Machine-learning estimates, not calculations

the ZrC(100)/TiN(100) interface was studied in ML-predicted r²SCAN+rVV10, where its work of separation equals 1.44 J/m².
Within ML-predicted r²SCAN+rVV10, the V$_{6}$Si$_{5}$(010)/BaPd(010) interface is found to have a work of separation of 1.5 J/m².
the V$_{2}$C(110)/PdCoO$_{2}$(0001) interface was studied in ML-predicted r²SCAN+rVV10, where its work of separation equals 5.73 J/m².
the Zn(0001)/ZnCN$_{2}$(110) interface was studied in ML-predicted r²SCAN+rVV10 (remark: this method failed a lab check: work of separation), where its work of separation equals 0.44 J/m².
Within ML-predicted r²SCAN+rVV10, the Zr(10$\bar{1}$0)/V$_{3}$S(101) interface is found to have a work of separation of 3.74 J/m².
Within ML-predicted r²SCAN+rVV10, Pm-3m ThTe(110) on P21/m Bi2In4S9(001) (remark: this method failed a lab check: work of separation) is found to have a work of separation of 1.81 J/m².
Within ML-predicted r²SCAN+rVV10, the V$_{2}$C(110)/Cu$_{3}$Al(100) interface is found to have a work of separation of 3.63 J/m².
the tetragonal PbTiO$_{3}$(100)/SrSb$_{2}$O$_{6}$(10$\bar{1}$1) interface was studied in ML-predicted r²SCAN+rVV10, where its work of separation equals 1.2 J/m².
Within ML-predicted r²SCAN+rVV10, the Fe$_{3}$Si(111)/GaAs(111)B interface (remark: this method failed a lab check: work of separation) is found to have a work of separation of 2.6 J/m².
Within ML-predicted r²SCAN+rVV10, the MnPt(101)/Hf$_{2}$Si(001) interface is found to have a work of separation of 3.88 J/m².
Within ML-predicted r²SCAN+rVV10, the Pt$_{2}$B(10$\bar{1}$0)/BaNbO$_{3}$(111) interface is found to have a work of separation of 3.53 J/m².
the ZnAs$_{2}$(100)/ZnSb(100) interface was studied in ML-predicted r²SCAN+rVV10, where its work of separation equals 0.7 J/m².
the CuAl(001)/PtTe(0001) interface was studied in ML-predicted r²SCAN+rVV10, where its work of separation equals 1.31 J/m².
Pm-3m YPd3(100) on R3m NiS(02-21) was studied in ML-predicted r²SCAN+rVV10, where its work of separation equals 2.49 J/m².
the AlPO$_{4}$(10$\bar{1}$0)/FeSe$_{2}$(010) interface was studied in ML-predicted r²SCAN+rVV10, where its work of separation equals 0.68 J/m².
P63/m Nb3Te4(10-10) on P6/mmm HfB2(11-20) was studied in ML-predicted r²SCAN+rVV10, where its work of separation equals 2.66 J/m².
the NdPdBi(100)/BeSiN$_{2}$(010) interface was studied in ML-predicted r²SCAN+rVV10, where its work of separation equals 1.53 J/m².
Within ML-predicted r²SCAN+rVV10, Fm-3m Co2MnGe(110) on R-3m Sr2NBr(0001) (remark: this method failed a lab check: work of separation) is found to have a work of separation of 0.44 J/m².
Within ML-predicted r²SCAN+rVV10, Fm-3m Rh(111) on Cmcm TaB(111) is found to have a work of separation of 5.39 J/m².
Within ML-predicted r²SCAN+rVV10, I4/mcm Zr2Si(101) on Pm-3m TmAu(111) is found to have a work of separation of 2.8 J/m².
the ThSe$_{2}$(101)/Ca$_{2}$Nb$_{2}$O$_{7}$(110) interface was studied in ML-predicted r²SCAN+rVV10, where its work of separation equals 0.43 J/m².
the YTaO$_{4}$(001)/K$_{3}$P(10$\bar{1}$0) interface was studied in ML-predicted r²SCAN+rVV10, where its work of separation equals 0.68 J/m².
Within ML-predicted r²SCAN+rVV10, P6/mmm YGa2(10-11) on Pbca ZnAs(010) (remark: this method failed a lab check: work of separation) is found to have a work of separation of 1.52 J/m².
Within ML-predicted r²SCAN+rVV10, Fm-3m Ir(100) on I-42d CuAlTe2(001) (remark: this method failed a lab check: work of separation) is found to have a work of separation of 3.31 J/m².